Formula; Space group; Case; Theory; Result
Tl2Ca2Pb2Mg3Si4S16; I-42d; -; ML-r²SCAN; Tr(κL)/3 of the isotopically pure material at 300 K (BTE, r2SCAN functional) 0.46 W/(m·K)
K2Zr6BCl17; I4/m; at 300 K; ML-r²SCAN+rVV10; monoisotopic lattice thermal conductivity 0.60 W/(m·K)
Ir2O3; Ia-3; temperature: 300; ML-r²SCAN; Tr(κL)/3 of the isotopically pure material at 300 K (BTE, r2SCAN functional) 45 W/(m·K)
AuSc3O6; P-1; -; ML-r²SCAN+rVV10; Tr(κL)/3 of the isotopically pure material at 300 K (BTE, r2SCAN functional) 8.7 W/(m·K)